Q: What does ML-r²SCAN+U give for Zn3SmTi4O12 in Pm (remark: 4f levels left out)?
A: The estimated bandgap energy is 0.00 eV.

Task: estimate the ML-DFT-r2SCAN result for Bi at infinite dilution in Pd.
Answer: enthalpy of solution from the pure element -0.96 eV

Task: estimate the ML-DFT-r2SCAN result for MgHgAs8 in P21 (remark: without LO-TO splitting).
Answer: top zone-centre optical mode 289 cm-1

Q: What does ML-r²SCAN with HSE06 band edges give for Ca on Sb's site in Na9Ga6SbSe3S9 in Pnma (in the growth that favours it most) (remark: further charges may be stable)?
A: The midgap formation energy is 2.10 eV.

Task: estimate the ML-DFT-r2SCAN result for Hf2TeO6 in P21.
Answer: ε(0) 21.2

Task: estimate the ML-DFT-r2SCAN result for NaSr2Al2H11 in I4/mmm.
Answer: modulus of elasticity in shear 25.6 GPa

Q: What does ML-r²SCAN+rVV10 give for W(110)/anti-CdI2-structured Ta2C(0001) (remark: this method failed a lab check)?
A: The ideal work of separation (W_sep) is 6.18 J/m².

Q: What does ML-DFT-r2SCAN give for Be and Ge on each other's sites in RuBeGe in P4/nmm (charge: 0)?
A: The energy cost of swapping two nearby atoms is 1.41 eV.